Surrogate-model predictions

formula & theory & remark & work of separation [J/m²] \\
\hline
Ibam V6Si5(110) on I4/mmm OsAl2(101) & ML-r2SCAN+rVV10 & this method failed a lab check: work of separation & 3.54 \\
Ni₃B(010)/Zr₃AlN(010) & ML-r2SCAN+rVV10 & - & 5.39 \\
Fm-3m Co(100) on P-6m2 WC(10-10) & ML-r2SCAN+rVV10 & - & 4.97 \\
V(110)/SnO₂(110) & ML-r2SCAN+rVV10 & this method failed a lab check: work of separation & 4.15 \\
RuB₂(001)/NbPd₃(112) & ML-r2SCAN+rVV10 & - & 4.14 \\
R3m GeTe(11-20) on I-43m Li3NbO4(110) & ML-r2SCAN+rVV10 & - & 0.53 \\
Pt(111)/Te₂O₅(101̄) & ML-r2SCAN+rVV10 & this method failed a lab check: work of separation & 1.5 \\
Cu(100)/Mg₂V₂O₇(010) & ML-r2SCAN+rVV10 & this method failed a lab check: work of separation & 0.91 \\
MgO₂H₂(0001)/MgPSe₃(0001) & ML-r2SCAN+rVV10 & - & 0.21 \\
Fm-3m TiN(100) on P63/mmc Ti3Al(0001) & ML-r2SCAN+rVV10 & - & 2.56 \\
MgB₂(101̄1)/Ca(100) & ML-r2SCAN+rVV10 & - & 1.76 \\
Cu(110)/CoAl(100) & ML-r2SCAN+rVV10 & - & 4.5 \\
NbRuSb(110)/RbCaF₃(110) & ML-r2SCAN+rVV10 & - & 1.38 \\
TiAlN₂(001) [rock salt (100)]/Fe₂B(101) & ML-r2SCAN+rVV10 & - & 3.13 \\
Rh₂P(111)/MgBe₂N₂(0001) & ML-r2SCAN+rVV10 & this method failed a lab check: work of separation & 0.97 \\
Ag(110)/Mo₃B₂(201) & ML-r2SCAN+rVV10 & - & 2.47 \\
Ru₅Si₃(110)/LaSeF(0001) & ML-r2SCAN+rVV10 & this method failed a lab check: work of separation & 0.98 \\
cubic ZrO₂(111)/RbNdS₂(0001) & ML-r2SCAN+rVV10 & - & 0.2 \\
Fm-3m HoN(100) on Pnna GeAsSe(001) & ML-r2SCAN+rVV10 & - & 0.45 \\
HgIn(101̄4)/Ti₂O(011̄1) & ML-r2SCAN+rVV10 & - & 2 \\
Pm-3m TbHg(110) on I-43m Pd16S7(110) & ML-r2SCAN+rVV10 & - & 3.15 \\
Nb₅Ge₃(211)/Ba₂ZrS₄(001) & ML-r2SCAN+rVV10 & this method failed a lab check: work of separation & 1.05 \\
I41md TaAs(001) on P-3m1 MgBe2N2(0001) & ML-r2SCAN+rVV10 & this method failed a lab check: work of separation & 0.43 \\
P63/mmc ZrNi3(10-10) on Pbcn CaNb2O6(010) & ML-r2SCAN+rVV10 & this method failed a lab check: work of separation & 1.62 \\
Fd-3m NdMg2(111) on Pm-3m TbMg(110) & ML-r2SCAN+rVV10 & - & 1.55 \\
Zn(0001)/Nb₅Te₄(110) & ML-r2SCAN+rVV10 & - & 0.82 \\
P6/mmm ZrB2(0001) on P-3m1 CaCd2As2(0001) & ML-r2SCAN+rVV10 & this method failed a lab check: work of separation & 2.29 \\
Nb₂AlC(0001)/Mo₃Ge(100) & ML-r2SCAN+rVV10 & - & 4.55 \\
Ta₂Se₃(101̄)/TbN(100) & ML-r2SCAN+rVV10 & this method failed a lab check: work of separation & 0.71 \\
Fm-3m LaH2(110) on P63/m Nb3Se4(10-10) & ML-r2SCAN+rVV10 & - & 1.3 \\
Fm-3m NiSi2(111) on I4/mcm Hf2Si(101) & ML-r2SCAN+rVV10 & - & 3.25 \\
Ni₃Si(110)/Li₂ZrF₆(101̄0) & ML-r2SCAN+rVV10 & this method failed a lab check: work of separation & 0.63 \\